compound & space group & system & method & remark & result \\
\hline
SrCaGe & Pnma & neutral vacant germanium site, Ge-rich regime & ML-r2SCAN & - & formation energy 3.3 eV \\
Ta$_{2}$AlC/InGaAs$_{2}$(110) & - & - & ML-r2SCAN & - & interface energy 0.6 J/m² \\
platinum dibismuthide/SiGe(110) & - & - & ML-r2SCAN & - & interface energy 0.6 J/m² \\
amorphous As22Ga15Se63 & - & - & ML-r²SCAN+rVV10 & a learned potential made the glass & formation energy -0.2 eV/atom \\
R-3m CdCl2(0001) on P42/mnm TiO2(101) & - & - & ML-r²SCAN+rVV10 with HSE06 band edges & - & valence offset (film less substrate) -1.3 eV \\
FeZn$_{6}$Cu$_{3}$ & P2$_{1}$/m & - & ML-r2SCAN & - & formation energy 0.0 eV per atom \\
Ti$_{0.8}$Zr$_{0.2}$O$_{2}$/gallium nitride stack & - & - & ML-r²SCAN with hybrid band edges & a learned potential made the glass; this method failed a lab check & electron barrier 0.7 eV \\
Ti$_{2}$Pd$_{2}$GaBi & I$\bar{4}$2d & - & ML-r2SCAN & - & electronic permittivity 24 \\